According to ML-r²SCAN+rVV10, a-Si$_{0.32}$B$_{0.27}$Al$_{0.28}$Ca$_{0.13}$O$_{0.97}$N$_{0.42}$ (remark: a learned potential made the glass) has a per-atom formation energy of -2.40 eV per atom.
At the ML-r²SCAN level, K2SrP10Pt4Au2 [P21] shows a predicted energy gap of 0.33 eV.
At the ML-r²SCAN with HSE06 band edges level, the H interstitial in In$_{2}$CaO$_{4}$ [Fd$\bar{3}$m, cubic] (Δμ at the growth limit of lowest defect ΔH$_{f}$) (remark: further charges may be stable) shows a formation energy (E$_{F}$ = E$_{g}$/2) of 0.26 eV.
According to ML-r²SCAN+rVV10 with HSE06 band edges, orthorhombic BaSiO$_{3}$(001) on top of wurtz-stannite Cu$_{2}$MgSiS$_{4}$(110) has a band offset VBM(BaSiO$_{3}$) − VBM(Cu$_{2}$MgSiS$_{4}$) of -2.17 eV.
According to ML-r²SCAN+rVV10, InNaRb$_{2}$Sb$_{2}$ (02$\bar{2}$1) [R3, rhombohedral] (from the bulk band edges) has an IP of 3.21 eV.
According to ML-r²SCAN+D3, a-Sb$_{5}$Se$_{83}$S$_{12}$ (at.%) (remark: a learned potential made the glass) has a ΔE$_{form}$ of 0.07 eV per atom.
According to an ML model of a dielectric-dependent hybrid + spin-orbit coupling, the Sr$_{0.5}$Pb$_{0.5}$Hf$_{0.5}$Ge$_{0.5}$O$_{3}$–KTa$_{0.75}$Sb$_{0.25}$O$_{3}$ heterointerface (substrate: LaScO$_{3}$(001)) (remark: this method failed a lab check) has a band offset CBM(KTa$_{0.75}$Sb$_{0.25}$O$_{3}$) − CBM(Sr$_{0.5}$Pb$_{0.5}$Hf$_{0.5}$Ge$_{0.5}$O$_{3}$) of -1.33 eV.
According to ML-r²SCAN, IrTa$_{3}$Ge$_{2}$C [Fd$\bar{3}$m, cubic] has a formation energy per atom of -0.50 eV per atom.